YFe₂Ga₂B (space group P4/mmm)
functional: ML-DFT-r2SCAN
ωp: 2.4 eV

TaMg₂Sc (space group Ama2)
functional: ML-DFT-r2SCAN
ωp: 3.0 eV

BaScNi₂Zn (space group I4̄m2)
functional: ML-DFT-r2SCAN
ωp: 3.4 eV

Ga₂Ge₉BiSe₆S₁₂ (space group C2)
functional: ML-r2SCAN+rVV10
ωp: 1.2 eV

SrAg₃Ga (space group I4mm)
functional: ML-DFT-r2SCAN
ωp: 5.1 eV

Te₃O (space group R3̄c)
functional: ML-r2SCAN, from the Fermi surface
mean plasma energy ħω_p: 6.2 eV

Cr₂Fe₂Sb₃As (space group Pmn2₁)
functional: ML-DFT-r2SCAN
ωp: 2.5 eV

Ba₄Ca₂Pd₁₁W (space group R3̄)
functional: ML-DFT-r2SCAN
ωp: 2.0 eV